Estimates, from a fitted model

# ML-estimated band gap [electron-volts]; ML-estimated volume per atom [Å³]; ML-estimated heat of formation [eV/atom]; ML-estimated highest phonon frequency [cm-1]; ML-estimated fusion temperature [kelvin]
RbInGeTe4 [I-42d]: 1.24, 37, -0.51, 244, 832
FeSb2Se: 0.32, 22, -0.25, 260, 1072
Na0.12Sr2Sb1.88S3O2 [P21/c]: 2.39, 23, -1.74, 678, 1133
F6HgW: 4.04, 15.9, -2.37, 722, 482
In0.7Ga0.3Te1.6 [C2/m]: 1.01, 34, -0.47, 221, 941
In2FeS3.4Se0.6: 1.28, 23, -0.69, 363, 1327
BrSbTe: 1.35, 32, -0.33, 189, 675
rhombohedral TiBa0.8Cu0.2O3 [R-3]: 2.51, 13.1, -3.23, 806, 1815
Nb1.85As0.15Bi2PbO9: 3.06, 13.9, -2.04, 872, 1352
As2S4Yb: 1.53, 23, -0.82, 385, 955
Na4S12Si5: 3.81, 23, -1.07, 608, 857
GaInO4Tl2: 2.76, 16.3, -1.46, 640, 1212
LiC0.99Se0.99N0.99I0.01: 4.56, 20, -0.26, 2192, 520
Ag3CrAl2Se6: 1.36, 23, -0.63, 375, 1176
monoclinic MnO6Y2Zn [P21/c]: 2.20, 11.1, -2.94, 657, 1873
Hf0.48Ti0.52Se2: 0.29, 23, -1.32, 271, 1456
Bi2S2.3Te0.7 [R-3m]: 0.38, 28, -0.28, 234, 995
Ca3La2P4S16: 3.26, 23, -1.34, 582, 1244
La0.75Nd0.25WN3: 1.47, 13.4, -1.09, 926, 1868
Cl3H2O9Rb: 7.87, 14.6, -0.50, 1704, 375
BiO9ScSe3: 3.99, 14.9, -1.52, 871, 996
Ba2PSbSe5: 1.71, 30, -1.18, 414, 1119
In0.26Sn0.74Te: 0.20, 32, -0.32, 59.7, 920
AgErP2Zn: 0.94, 19.2, -0.78, 325, 1473
Ba3Ca6Y2N8: 1.81, 19.7, -1.09, 555, 1553
MgSb2Sn: 0.69, 34, -0.21, 263, 786
Fe2I3O2Sb: 2.33, 26, -0.85, 598, 925
AgGaSn2Te6: 0.63, 32, -0.26, 210, 814
AgCs2I6In: 1.68, 42, -1.06, 158, 732
CsMoO6Ta: 3.25, 16.4, -2.51, 1037, 1522
Al3Gd13O19Se9Si2: 3.00, 16.5, -3.20, 755, 1976
trigonal SrCd1.2Hg0.8Sb2 [P-3m1]: 0.17, 30, -0.50, 143, 986